Rough figures, taken from calculations and perturbed at random

| compound | case | functional | remark | (4+/5+) thermodynamic transition level below the conduction band edge [eV] |
|---|---|---|---|---|
| bixbyite yttrium sesquioxide | (N_O–Si_Y) defect complex | approximate HSE06 | N_O–Si_Y(+5) has rearranged away from the named sites; N_O–Si_Y(+5) may not be converged | 4.81 |